Nb2O5 (C2/c, No. 15), Nb_O | ML-HSE06 (remark: further charges may be stable) | ε(0/+) − Ev 3.48 eV
Ag2ZnGeS4 (Pc), F on S's site | ML-DD-RSH-CAM (remark: further charges may be stable) | ε(0/+) − Ev 2.06 eV
HfSiO4 (I41/a, No. 88), Nb_Hf | ML-r2SCAN with HSE06 band edges (remark: further charges may be stable) | ε(0/+) − Ev 3.38 eV
MgZrIrIn (F-43m), Ni on In's site | ML-r2SCAN with HSE06 band edges (remark: further charges may be stable) | ε(0/+) − Ev 0.19 eV
ordered FeTe0.5Se0.5 (I-42d, No. 122), Te_i | ML-HSE06 (remark: further charges may be stable) | ε(0/+) − Ev 0.42 eV
SrAl2P2O7 (R32, No. 155), Se_P | ML-HSE06 (remark: further charges may be stable) | ε(0/+) − Ev 3.15 eV
La3CuGeSe7 (P63, No. 173), Ni_Se | ML-DD-RSH-CAM (remark: further charges may be stable) | ε(0/+) − Ev 1.17 eV
ZnVO3 (R-3, No. 148), Zn_i | ML-HSE06 (remark: further charges may be stable) | ε(0/+) − Ev 1.98 eV
ordered BeTe0.6S0.4 (I-4m2, No. 119), V_Te | ML-HSE06 (remark: further charges may be stable) | ε(0/+) − Ev 1.46 eV
Ge2WO5 (Pbcn, No. 60), Cr_W | ML-HSE06 (remark: further charges may be stable) | ε(0/+) − Ev 0.22 eV
Rb2Cr2O7 (P-1, No. 2), Cl_O | ML-r2SCAN with HSE06 band edges (remark: further charges may be stable) | ε(0/+) − Ev 2.38 eV
Lu2WO6 (P2/c, No. 13), V_O | ML-HSE06 (remark: further charges may be stable) | ε(0/+) − Ev 3.84 eV
K3AlAs2 (P-1), Si on As's site | ML-HSE06 (remark: further charges may be stable) | ε(0/+) − Ev 0.12 eV
MgCd3S4 (P-43m), Al on Mg's site | ML-r2SCAN+rVV10 with HSE06 band edges (remark: further charges may be stable) | ε(0/+) − Ev 2.65 eV
AgCd2ScS4 (I-42m), Cd on Ag's site | ML-HSE06 (remark: further charges may be stable) | ε(0/+) − Ev 2.55 eV
ordered In1.5Ga0.5O3 (Ia-3, No. 206), I_O | ML-HSE06 (remark: further charges may be stable) | ε(0/+) − Ev 2.74 eV
Ba2Ge3O8 (C2/m, No. 12), Ge_Ba | ML-HSE06 (remark: further charges may be stable) | ε(0/+) − Ev 1.90 eV
Sr2SiSe4 (C2), interstitial Se | ML-HSE06 (remark: further charges may be stable) | ε(0/+) − Ev 0.54 eV
CuMgAlO4 (Cmcm), Sc on Mg's site | ML-HSE06 (remark: further charges may be stable) | ε(0/+) − Ev 1.70 eV
BaZn2O3 (Immm), Si on Zn's site | ML-DD-RSH-CAM (remark: further charges may be stable) | ε(0/+) − Ev 4.36 eV
Sc2MoO6 (P42/mnm), Hf on Sc's site | ML-r2SCAN with HSE06 band edges (remark: further charges may be stable) | ε(0/+) − Ev 2.42 eV
perovskite CaSnO3, Bi_Sn | ML-DD-RSH-CAM (remark: further charges may be stable) | ε(0/+) − Ev 3.57 eV
CdSe (P63mc), interstitial Cd | ML-DD-RSH-CAM (remark: further charges may be stable) | ε(0/+) − Ev 2.05 eV
Bi(TeO3)F (Pca21, No. 29), V_Bi | ML-r2SCAN with HSE06 band edges (remark: further charges may be stable) | ε(0/+) − Ev 1.16 eV